Formula; Symmetry; Case; Method; Isotopically pure lattice thermal conductivity [W/mK]
K2O3; Cmc2_1, no. 36; at 300 K; ML-r2SCAN+rVV10; 1.6